Properties predicted by machine learning (not simulated directly):

Calculations on bilayer MnNiTe3 with ML-r2SCAN+rVV10 (remark: this method failed a lab check) yield an interfacial work of separation of 0.456 J/m^2.

Calculations on Ge/ZnS0.1875Se0.8125 on GaAs(001) with ML-HSE06 + SOC (remark: this method failed a lab check) yield a valence band offset Ev(Ge) − Ev(ZnS0.1875Se0.8125) of 1.55 eV.